Estimated by a model fitted to DFT

| Formula | Symmetry | Case | Method | Remark | Result |
|---|---|---|---|---|---|
| ordered ferroelectric Hf$_{0.5}$Zr$_{0.5}$O$_2$ | - | Bi hopping between interstitial positions, q=+1 | ML-predicted r2SCAN meta-GGA | - | migration barrier 1.35 eV |
| SiC | P63mc | I migration by the vacancy mechanism, 4H, on Si's site, paired with a vacancy of Si, charge -1 | ML-predicted HSE06 hybrid DFT | - | migration barrier 5.03 eV |
| polar orthorhombic hafnium(IV) oxide | Pca2$_1$, no. 29 | Fe–Y defect pair ($\mathrm{Fe_{Hf}}$–$\mathrm{Y_{Hf}}$) | surrogate HSE06 hybrid DFT | - | binding energy of the complex (positive means attraction) for ($\mathrm{Fe_{Hf}}$-$\mathrm{Y_{Hf}}$)$^{2-}$ from $\mathrm{Fe_{Hf}}^{-}$ + $\mathrm{Y_{Hf}}^{-}$ -0.07 eV |
| α-quartz germanium(IV) oxide | P3$_1$21, no. 152 | complex formed by a Lu dopant on a Ge site and interstitial vanadium | ML-HSE06 hybrid DFT | - | binding energy of the complex (positive means attraction) for ($\mathrm{Lu_{Ge}}$-$\mathrm{vanadium_{i}}$)$^{0}$ from $\mathrm{Lu_{Ge}}^{-}$ + $\mathrm{vanadium_{i}}^{+}$ 1.36 eV |
| zinc-blende aluminium arsenide | - | Ar hopping between interstitial positions, q=0 | surrogate r2SCAN meta-GGA | - | migration barrier 1.13 eV |
| beta-gallium sesquioxide | - | Fe–Mn defect pair ($\mathrm{Fe_{Ga}}$–$\mathrm{Mn_{i}}$) | ML-predicted HSE06 hybrid DFT | shallow levels aren't counted | (-/0) CTL below the CBM 0.17 eV |
| C | Fd-3m | As on C's site next to interstitial N | ML-predicted HSE06 hybrid DFT | - | binding energy of the complex (positive means attraction) for neutral defects 3.31 eV |
| tetragonal zirconium(IV) oxide | - | As hopping between interstitial positions, q=+3 | ML-estimated r2SCAN meta-GGA | - | migration barrier 1.93 eV |